{"formula": "LiAuCl4", "sg": "No. 15", "xc": "ML-r2SCAN and r2SCAN+rVV10", "high-frequency dielectric constant": 3.7}
{"formula": "HoBiTe3", "sg": "No. 160", "xc": "ML-HSE06", "high-frequency dielectric constant": 13}
{"formula": "Sr3Cu2O4", "sg": "No. 84", "xc": "ML-HSE06", "high-frequency dielectric constant": 3.9}
{"formula": "K2SnSe4", "sg": "No. 14", "xc": "ML-r2SCAN", "high-frequency dielectric constant ε∞ (r2SCAN)": 4.8}
{"formula": "SnTaMoO6", "sg": "No. 163", "xc": "ML-HSE06", "high-frequency dielectric constant": 4.9}
{"formula": "BaFe2Se4", "sg": "No. 97", "xc": "ML-HSE06", "high-frequency dielectric constant": 6.7}
{"formula": "CeTh7O16", "sg": "No. 69", "xc": "ML-HSE06", "high-frequency dielectric constant": 4.5}
{"formula": "Cs6K2SiGe3O12", "sg": "No. 99", "xc": "ML-HSE06", "high-frequency dielectric constant": 2.7}
{"formula": "NbBi3O7", "sg": "No. 19", "xc": "ML-r2SCAN", "high-frequency dielectric constant ε∞ (r2SCAN)": 5.8}
{"formula": "Cs2K2Rb12Ag5P7", "sg": "No. 159", "xc": "ML-r2SCAN", "high-frequency dielectric constant ε∞ (r2SCAN)": 5.5}
{"formula": "CdZn4S5", "sg": "No. 156", "xc": "ML-r2SCAN", "high-frequency dielectric constant": 5.4}
{"formula": "La3Y13O24", "sg": "P1", "xc": "ML-r2SCAN", "high-frequency dielectric constant": 3.8}
{"formula": "Na2PtH6", "sg": "Fm-3m", "xc": "ML-r2SCAN", "high-frequency dielectric constant": 3.1}
{"formula": "La2Si3O9", "sg": "No. 2", "xc": "ML-HSE06", "high-frequency dielectric constant": 3.1}
{"formula": "ZrTe2S3O9", "sg": "P1", "xc": "ML-r2SCAN", "high-frequency dielectric constant ε∞ (r2SCAN)": 4.0}
{"formula": "Mg3W4(OH)S8Cl5", "sg": "No. 143", "xc": "ML-r2SCAN", "high-frequency dielectric constant ε∞ (r2SCAN)": 5.0}